# Machine-learning estimates for real and hypothetical materials (not first-principles results)

Sc3N2 in P-3m1, (0001) surface plane | ML-DFT-r2SCAN | work function: 4.37 eV
Ga2SbAs3 in I4/mmm, (1 0 1) surface plane | ML-r2SCAN+rVV10 | work function: 4.76 eV